Estimated by a model fitted to DFT

[ML-r²SCAN+rVV10] PaIr₃(111)/Ti₂AlN(0001): ideal work of separation = 5.82 J/m^2
[ML-r²SCAN+rVV10] LaGa₂(0001)/Sr₃P₄(010) (remark: this method failed a lab check: work of separation): ideal work of separation = 1.73 J/m^2